Machine-learning estimates, not calculations

We ran ML-HSE06 on the hafnium–tantalum complex (Hf_Ga–Ta_Ga) in ZB GaAs and found that its binding energy (positive if they attract) (between neutral defects) is 0.18 eV.

We ran ML-estimated HSE06 on the silver–strontium complex (Ag_Hf–Sr_Zr) in ZrHfO4 (Pc) (an ordered alloy) (remark: shallow levels aren't counted) and found that its transition level above valence band (-3/-4) is 2.12 eV.

When silicon-vacancy-assisted migration of silicon-site indium in diamond-cubic Si (Fd-3m) (+1 charge state) is calculated with ML-estimated HSE06, the migration barrier is 2.19 eV.

We ran ML-estimated HSE06 on the yttrium–nitrogen complex (Y_Hf–N_i) in m-HfO2 and found that its binding energy (positive if they attract) (between neutral defects) is 2.6 eV.

We ran ML-estimated HSE06 on the fluorine–iron complex (F_O–Fe_Al) in θ-Al2O3 and found that its binding energy (positive if they attract) (F_O(+1) + Fe_Al(-1) → F_O–Fe_Al(0)) is 1.13 eV.

We ran surrogate HSE06 on the germanium–copper complex (Ge_C–Cu_i) in C (Fd-3m) (remark: shallow levels aren't counted) and found that its transition level above valence band (0/-1) is 4.21 eV.

When a substitutional tungsten impurity neighboring a vanadium interstitial in diamond-cubic Ge is calculated with estimated HSE06, the binding energy (positive if they attract) (W_Ge(+1) + vanadium_i(+1) → W_Ge–vanadium_i(+2)) is 0.4 eV.

We ran estimated HSE06 on Cu on Y's site next to interstitial O in cubic Y2O3 (Ia-3) and found that its binding energy (positive if they attract) (Fermi level at mid-gap) is -0.28 eV.